{"compound": "Si2Pd4Mo", "space_group": "P-1", "method": "ML-DFT-r2SCAN", "ρλ [×10⁻¹⁶ Ω m²]": 19.9}
{"compound": "Y3RuCu2", "space_group": "P4/mmm", "method": "ML-DFT-r2SCAN", "ρλ [×10⁻¹⁶ Ω m²]": 12.9}
{"compound": "HfTi2Ba", "space_group": "I-4", "method": "ML-DFT-r2SCAN", "ρλ [×10⁻¹⁶ Ω m²]": 36.7}
{"compound": "Zr4PtAg", "space_group": "P4/mmm", "method": "ML-DFT-r2SCAN", "ρλ [×10⁻¹⁶ Ω m²]": 17.2}
{"compound": "Sc2Pd6Be", "space_group": "Fm-3m", "method": "ML-DFT-r2SCAN", "ρλ [×10⁻¹⁶ Ω m²]": 40.5}
{"compound": "La3Co3Pt", "space_group": "Imm2", "method": "ML-DFT-r2SCAN", "ρλ [×10⁻¹⁶ Ω m²]": 40.3}
{"compound": "Ca8PtIn2", "space_group": "C2/m", "method": "ML-DFT-r2SCAN", "ρλ [×10⁻¹⁶ Ω m²]": 34.5}
{"compound": "Sr4CuGe8", "space_group": "Pmm2", "method": "ML-DFT-r2SCAN", "ρλ [×10⁻¹⁶ Ω m²]": 21.9}
{"compound": "Sr6RhZnAu2", "space_group": "R3", "method": "ML-DFT-r2SCAN", "ρλ [×10⁻¹⁶ Ω m²]": 40.3}
{"compound": "Hf18MnCr15Fe2", "space_group": "Immm", "method": "ML-DFT-r2SCAN", "ρλ [×10⁻¹⁶ Ω m²]": 22.5}
{"compound": "Mg6NiIn2", "space_group": "P-62m", "method": "ML-DFT-r2SCAN", "ρλ [×10⁻¹⁶ Ω m²]": 14.8}
{"compound": "V3TiAl2C2", "space_group": "P3m1", "method": "ML-DFT-r2SCAN", "ρλ [×10⁻¹⁶ Ω m²]": 16.0}
{"compound": "Nb2Sn", "space_group": "P42/mnm", "method": "ML-DFT-r2SCAN", "ρλ [×10⁻¹⁶ Ω m²]": 23.2}
{"compound": "Mo2Zr9Pd", "space_group": "P4/mmm", "method": "ML-DFT-r2SCAN", "ρλ [×10⁻¹⁶ Ω m²]": 12.5}
{"compound": "Ba8Pd3Zn2", "space_group": "Cmmm", "method": "ML-DFT-r2SCAN", "ρλ [×10⁻¹⁶ Ω m²]": 35.3}
{"compound": "Nb9V3Sb4C12", "space_group": "Cm", "method": "ML-DFT-r2SCAN", "ρλ [×10⁻¹⁶ Ω m²]": 23.3}
{"compound": "Y2Pt4AlGe", "space_group": "Amm2", "method": "ML-DFT-r2SCAN", "ρλ [×10⁻¹⁶ Ω m²]": 20.7}
{"compound": "Mg4AgPd2", "space_group": "R-3m", "method": "ML-DFT-r2SCAN", "ρλ [×10⁻¹⁶ Ω m²]": 12.1}
{"compound": "Ag6Au5Ti", "space_group": "Immm", "method": "ML-DFT-r2SCAN", "ρλ [×10⁻¹⁶ Ω m²]": 17.8}
{"compound": "BaGaAg2Sb2Pd2", "space_group": "I-42m", "method": "ML-r²SCAN+rVV10", "ρλ [×10⁻¹⁶ Ω m²]": 22.6}
{"compound": "Ca2PdPtZn4", "space_group": "Amm2", "method": "ML-DFT-r2SCAN", "ρλ [×10⁻¹⁶ Ω m²]": 14.6}
{"compound": "Rh5Pt6Zn", "space_group": "Immm", "method": "ML-DFT-r2SCAN", "ρλ [×10⁻¹⁶ Ω m²]": 9.1}
{"compound": "ordered RhSn0.5Ge0.5", "space_group": "R3m", "method": "ML-DFT-r2SCAN", "ρλ [×10⁻¹⁶ Ω m²]": 11.9}
{"compound": "HfAlTe8Rh2", "space_group": "Pmn2_1", "method": "ML-r²SCAN+rVV10", "ρλ [×10⁻¹⁶ Ω m²]": 45.2}